junction between Ba0.5Sr0.5HfO3 and LaGa0.25Sc0.75O3 on KTaO3(001) by an ML model of a dielectric-dependent hybrid + spin-orbit coupling (remark: this method failed a lab check) → conduction band offset E_c(LaGa0.25Sc0.75O3) − E_c(Ba0.5Sr0.5HfO3) 0.95 eV
BiScO3/NaTa0.5Sb0.5O3 on NdScO3(001) by an ML model of a dielectric-dependent hybrid + spin-orbit coupling (remark: this method failed a lab check) → conduction band offset E_c(NaTa0.5Sb0.5O3) − E_c(BiScO3) 0.08 eV